Estimated by a model fitted to DFT

A single S atom replacing C directly beside Pd on the Si sublattice in 4H-SiC was studied in estimated HSE06, where its complex binding energy, Pd_Si(-2) + S_C(+2) → Pd_Si–S_C(0) equals 2.77 eV.